ML estimates (not first-principles results):

Within ML-r2SCAN with HSE06 band edges, interstitial Be in MnBe2P2 (P-3m1) (in the growth that favours it most) (remark: further charges may be stable) is found to have a formation energy for EF in the middle of the band gap of 2.28 eV.